Surrogate-model predictions

| Crystal | Space group | Case | Functional | Result |
|---|---|---|---|---|
| c-In$_2$O$_3$ | - | (K$_\text{i}$–Ni$_\text{i}$) defect complex | ML-estimated HSE | binding energy (positive if they attract) (K_i(+1) + Ni_i(0) → K_i–Ni_i(+1)) 0.08 eV |
| CaF$_2$ | Fm-3m, cubic | (Al$_\text{Ca}$–Al$_\text{Ca}$) defect complex | surrogate HSE | binding energy (positive if they attract) (Al_Ca(0) + Al_Ca(0) → Al_Ca–Al_Ca(0)) 1.64 eV |
| 4H-SiC | P63mc | Mn on Si's site next to Si on C's site | ML-HSE | binding energy (positive if they attract) (between neutral defects) 0.8 eV |
| diamond (C) | - | (Al$_\text{C}$–Cr$_\text{i}$) defect complex | estimated HSE | binding energy (positive if they attract) (Al_C(-1) + Cr_i(0) → Al_C–Cr_i(-1)) 1.22 eV |
| wurtzite AlN | - | (Mo$_\text{Al}$–H$_\text{i}$) defect complex | ML-predicted HSE | binding energy (positive if they attract) (between neutral defects) 2.55 eV |
| HfO$_2$ | Pca2$_1$, orthorhombic | (As$_\text{O}$–O$_\text{i}$) defect complex | ML-predicted HSE | binding energy (positive if they attract) (between neutral defects) 2.38 eV |
| cubic BN | - | (Al$_\text{B}$–Li$_\text{B}$) defect complex | surrogate HSE | binding energy (positive if they attract) (Al_B(0) + Li_B(-2) → Al_B–Li_B(-2)) -0.24 eV |
| cubic BAs | F-43m, cubic | (Si$_\text{B}$–Y$_\text{B}$) defect complex | ML-predicted HSE | binding energy (positive if they attract) (between neutral defects) -0.04 eV |
| ZrHfO$_4$ | Pc, monoclinic | (Zn$_\text{Zr}$–v$_\text{O}$) defect complex, ordered alloy phase | surrogate HSE | binding energy (positive if they attract) (between neutral defects) 7.07 eV |
| wurtzite GaN | - | (Ni$_\text{Ga}$–Zn$_\text{Ga}$) defect complex | surrogate HSE | binding energy (positive if they attract) (Ni_Ga(+1) + Zn_Ga(0) → Ni_Ga–Zn_Ga(+1)) 0.4 eV |
| monoclinic Ga$_2$O$_3$ | - | (Cu$_\text{Ga}$–Hf$_\text{Ga}$) defect complex | ML-predicted HSE | binding energy (positive if they attract) (between neutral defects) 3.03 eV |
| monoclinic ZrO$_2$ | P2$_1$/c, monoclinic | (Cl$_\text{O}$–S$_\text{O}$) defect complex | ML-predicted HSE | binding energy (positive if they attract) (Cl_O(+1) + S_O(+4) → Cl_O–S_O(+5)) 0.09 eV |
| zinc-blende SiGe | F-43m | B on Si's site next to Zn on Si's site, an ordered alloy | surrogate HSE | binding energy (positive if they attract) (Fermi level at mid-gap) -0.38 eV |
| α-Al2O3 | R-3c | interstitial H next to interstitial Na | surrogate HSE | binding energy (positive if they attract) (H_i(+1) + Na_i(+1) → H_i–Na_i(+2)) -0.12 eV |
| rutile TiO$_2$ | P4$_2$/mnm, tetragonal | (Ag$_\text{Ti}$–Mo$_\text{Ti}$) defect complex | surrogate HSE | binding energy (positive if they attract) (Ag_Ti(-3) + Mo_Ti(+2) → Ag_Ti–Mo_Ti(-1)) 0.53 eV |
| HfSiO$_4$ | I4$_1$/amd, tetragonal | (La$_\text{Hf}$–Y$_\text{Hf}$) defect complex | ML-predicted HSE | binding energy (positive if they attract) (La_Hf(-1) + Y_Hf(-1) → La_Hf–Y_Hf(-2)) -0.32 eV |
| cubic Y$_2$O$_3$ | - | (Si$_\text{Y}$–Sr$_\text{Y}$) defect complex | estimated HSE | binding energy (positive if they attract) (between neutral defects) 4.99 eV |
| zinc-blende ZnTe | - | (In$_\text{Zn}$–Ni$_\text{i}$) defect complex | ML-predicted HSE | binding energy (positive if they attract) (between neutral defects) 0.1 eV |
| cubic InP | F-43m, cubic | (As$_\text{In}$–S$_\text{P}$) defect complex | ML-predicted HSE | binding energy (positive if they attract) (between neutral defects) 0.71 eV |
| rhombohedral AlLaO$_3$ | - | (Si$_\text{Al}$–K$_\text{i}$) defect complex | ML-HSE | binding energy (positive if they attract) (Si_Al(+1) + K_i(+1) → Si_Al–K_i(+2)) -0.01 eV |
| ZB GaAs | - | (S$_\text{As}$–Zr$_\text{Ga}$) defect complex | ML-HSE | binding energy (positive if they attract) (S_As(+1) + Zr_Ga(+1) → S_As–Zr_Ga(+2)) -0.3 eV |
| Cu$_2$O | Pn-3m, cubic | (Ti$_\text{Cu}$–Li$_\text{i}$) defect complex | ML-estimated HSE | binding energy (positive if they attract) (Ti_Cu(+1) + Li_i(0) → Ti_Cu–Li_i(+1)) 0.12 eV |
| diamond-cubic Ge | Fd-3m | Zn on Ge's site next to interstitial vanadium (V, which isn't a vacancy) | ML-HSE | binding energy (positive if they attract) (Fermi level at mid-gap) 1.32 eV |
| Si2N2O | Cmc21 | Cu on Si's site next to Y on Si's site | ML-HSE | binding energy (positive if they attract) (Cu_Si(0) + Y_Si(0) → Cu_Si–Y_Si(0)) 1.03 eV |
| beta-Si3N4 | P63/m | Ga on Si's site next to Zr on Si's site | ML-HSE | binding energy (positive if they attract) (Ga_Si(-1) + Zr_Si(0) → Ga_Si–Zr_Si(-1)) -0.03 eV |
| rock-salt MgO | - | (Ga$_\text{Mg}$–Sb$_\text{Mg}$) defect complex | ML-predicted HSE | binding energy (positive if they attract) (Fermi level at the conduction band's bottom) 0.3 eV |
| ZnGaInO$_4$ | P2/m, monoclinic | (Si$_\text{Zn}$–O$_\text{i}$) defect complex, ordered alloy phase | ML-predicted HSE | binding energy (positive if they attract) (between neutral defects) 2.46 eV |
| rutile SnO2 | P42/mnm | C on O's site next to F on O's site | estimated HSE | binding energy (positive if they attract) (C_O(+6) + F_O(+1) → C_O–F_O(+7)) -1.66 eV |
| ceria (CeO$_2$) | - | (Ca$_\text{Ce}$–N$_\text{O}$) defect complex | ML-HSE | binding energy (positive if they attract) (between neutral defects) 2.51 eV |
| diamond cubic Si | - | (C$_\text{i}$–Cl$_\text{i}$) defect complex | estimated HSE | binding energy (positive if they attract) (C_i(-1) + Cl_i(+1) → C_i–Cl_i(0)) 2.15 eV |
| cubic GaP | - | (Te$_\text{P}$–Co$_\text{i}$) defect complex | surrogate HSE | binding energy (positive if they attract) (Te_P(+1) + Co_i(-1) → Te_P–Co_i(0)) 0.5 eV |
| zinc-blende CdTe | F-43m | C on Cd's site next to I on Te's site | surrogate HSE | binding energy (positive if they attract) (Fermi level at mid-gap) 0.27 eV |